ML-r2SCAN predicts that cubic CsRhPbH<sub>6</sub> (cesium rhodium lead hydride) in F-43m, no. 216 has a CBM effective mass of 0.58 m_e. ML-r2SCAN+rVV10 predicts that TiTl4Po4 in Pmm2 has a predicted VBM–CBM gap of 0.69 eV.